Predictions of a model fitted to DFT for known or invented materials (not simulated directly)

According to ML-HSE06 on a learned potential's paths, Ra migration by the interstitial mechanism in Ra2Cu3O5 (space group Cmmm) (charge: 2, path: the easiest) has a migration energy of 1.41 eV. At the ML-r2SCAN on a learned potential's paths level, Hf vacancy (V<sub>Hf</sub>) diffusion in AuHfIn (space group P-62m) (path: the easiest) shows a migration energy of 2.31 eV. According to ML-r2SCAN on a learned potential's paths, Nb vacancy (V<sub>Nb</sub>) diffusion in HLiNb<sub>2</sub>O<sub>4</sub> (space group P2<sub>1</sub>/m) (ion charge: -1, path: the easiest) has a migration energy of 2.19 eV. According to ML-HSE06 on a learned potential's paths, migration of the F interstitial in F<sub>4</sub>MoO<sub>2</sub>Rb<sub>2</sub> (space group Ama2) (ion charge: -1, path: the easiest) has a migration energy of 0.26 eV. According to ML-r2SCAN on a learned potential's paths, Ca vacancy (V<sub>Ca</sub>) diffusion in Ca<sub>7</sub>Sr<sub>6</sub> (space group R-3m) (path: the easiest) has a migration energy of 0.50 eV. At the ML-r2SCAN on a learned potential's paths level, migration of the Sr interstitial in GaNi<sub>7</sub>P<sub>3</sub>Sr<sub>2</sub> (space group I-4m2) (path: the easiest) shows a migration energy of 0.73 eV. At the ML-r2SCAN on a learned potential's paths level, In vacancy (V<sub>In</sub>) diffusion in In<sub>2</sub>O<sub>7</sub>Ti<sub>2</sub> (space group C2/m) (ion charge: 3, path: the easiest) shows a migration energy of 1.67 eV. According to ML-r2SCAN on a learned potential's paths, As vacancy (V<sub>As</sub>) diffusion in As<sub>2</sub>Mg<sub>3</sub> (space group R-3c) (ion charge: 2, path: the easiest) has a migration energy of 1.62 eV. According to ML-r2SCAN+rVV10 on a learned potential's paths, Pd vacancy (V<sub>Pd</sub>) diffusion in C<sub>2</sub>O<sub>6</sub>Pd (space group P2<sub>1</sub>/c) (ion charge: 2, path: the easiest) has a migration energy of 2.25 eV. According to ML-HSE06 on a learned potential's paths, migration of the Ga interstitial in C<sub>3</sub>Ga<sub>5</sub>N (space group P6<sub>3</sub>mc) (ion charge: 3, path: the easiest) has a migration energy of 0.66 eV. At the ML-HSE06 on a learned potential's paths level, Ni vacancy (V<sub>Ni</sub>) diffusion in As<sub>4</sub>Hf<sub>3</sub>Ni<sub>4</sub> (space group I-42m) (ion charge: 3, path: the easiest) shows a migration energy of 1.64 eV. At the ML-r2SCAN on a learned potential's paths level, N vacancy (V<sub>N</sub>) diffusion in CGaN<sub>2</sub> (space group P6<sub>3</sub>/mmc) (path: the easiest) shows a migration energy of 1.34 eV. At the ML-r2SCAN on a learned potential's paths level, Ba vacancy (V<sub>Ba</sub>) diffusion in tetragonal tungsten bronze Ba<sub>3</sub>O<sub>15</sub>Ta<sub>4</sub>Ti (space group P4/mbm) (ion charge: 2, path: the easiest) shows a migration energy of 3.54 eV. According to ML-r2SCAN on a learned potential's paths, O vacancy (V<sub>O</sub>) diffusion in Fe<sub>14</sub>Na<sub>6</sub>O<sub>36</sub>Si<sub>3</sub>Zn<sub>3</sub> (space group P-1) (ion charge: -2, path: the easiest) has a migration energy of 0.95 eV. According to ML-HSE06 on a learned potential's paths, Ba vacancy (V<sub>Ba</sub>) diffusion in Ba<sub>2</sub>Nb<sub>6</sub>O<sub>21</sub>Te<sub>2</sub> (space group C2/m) (ion charge: 2, path: the easiest) has a migration energy of 2.54 eV. According to ML-HSE06 on a learned potential's paths, migration of the Si interstitial in S<sub>6</sub>Si<sub>2</sub>Zr (space group P2<sub>1</sub>/c) (ion charge: 1, path: the easiest) has a migration energy of 0.96 eV.